{"formula": "(110)-oriented tetragonal Rh5FeLa2B2 surface", "sg": "P4/mbm, no. 127", "xc": "ML-DFT-r2SCAN", "O adsorption energy (r2SCAN) [eV]": -1.76}
{"formula": "Ta5B6 (010) [Cmmm]/NbPd3 (001) [I4/mmm] interface", "xc": "ML-r2SCAN+rVV10", "remark": "this method failed a lab check", "work of separation W_sep [J/m²]": 5.38}
{"formula": "Mg-terminated MgB2 (0001)–Y (0001) interface", "xc": "ML-r2SCAN+rVV10", "remark": "this method failed a lab check", "work of separation W_sep [J/m²]": 2.32}
{"formula": "amorphous Si22Ga17Se61", "xc": "ML-r2SCAN+D3", "remark": "a learned potential made the glass", "per-atom formation energy [eV/atom]": -0.45}
{"formula": "(010)-oriented monoclinic Mg2TlBr5 surface", "sg": "P21/c, no. 14", "xc": "ML-r2SCAN+rVV10", "IP [eV]": 6.93}
{"formula": "ZnBe4Te5", "sg": "P42/mmc", "case": "Te vacancy", "xc": "ML-r2SCAN+rVV10 with HSE06 band edges", "remark": "further charges may be stable", "(−/0) thermodynamic transition level above the valence band edge [eV]": 1.49}
{"formula": "largely disordered Y3Ru on HfO2, with 4.5 interfacial O atoms per nm²", "xc": "ML-DFT-r2SCAN", "remark": "a learned potential made the glass; this method failed a lab check", "effective metal work function [eV]": 3.36}
{"formula": "Mg3Os on HfO2", "xc": "ML-DFT-r2SCAN", "remark": "a learned potential made the glass; this method failed a lab check", "effective metal work function [eV]": 3.28}
{"formula": "Hf3Cu on amorphous Al2O3", "xc": "ML-DFT-r2SCAN", "remark": "a learned potential made the glass; this method failed a lab check", "effective metal work function [eV]": 3.70}
{"formula": "HfRh3/AlN (10-10) stack", "xc": "ML-r2SCAN with HSE06 band edges", "remark": "this method failed a lab check", "φ_Bn [eV]": 2.95}
{"formula": "RuAl(110) on V2O5(001) (shcherbinaite structure)", "xc": "ML-r2SCAN+rVV10 with HSE06 band edges", "φ_Bn [eV]": 0.41}
{"formula": "orthorhombic SnCu5", "sg": "Cmmm, no. 65", "xc": "ML-DFT-r2SCAN", "free-carrier plasma frequency [eV]": 8.06}
{"formula": "amorphous ZrO2–Al2O3–In2O3 (63.9 mol% ZrO2, 19.7 mol% Al2O3, 16.3 mol% In2O3)", "xc": "ML-DFT-r2SCAN", "remark": "a learned potential made the glass", "static relative permittivity ε_r": 17.4}
{"formula": "ML TiS3 on a Ru (10-11) electrode", "xc": "ML-r2SCAN+rVV10", "work of separation without relaxation [J/m²]": 4.17}
{"formula": "PdGa (100) [P213]/AlAs (100) [F-43m], coincidence cell 2", "xc": "ML-r2SCAN+rVV10 with HSE06 band edges", "remark": "this method failed a lab check", "φ_Bn [eV]": 1.14}
{"formula": "HgGa4As4S", "sg": "I-4", "case": "(211) surface, from the bulk band edges", "xc": "ML-DFT-HSE06", "IP [eV]": 5.34}